Estimated by a model fitted to DFT

When Pm-3m Sr3SnO(100) on Fm-3m YSe(100) is calculated with surrogate r²SCAN+rVV10, the work per unit area to separate the interface into two free surfaces is 0.88 J/m².
We ran surrogate r²SCAN+rVV10 on bcc Ta(110) on a hexagonal Nb₂AlC(0001) substrate and found that its work per unit area to separate the interface into two free surfaces is 5.48 J/m².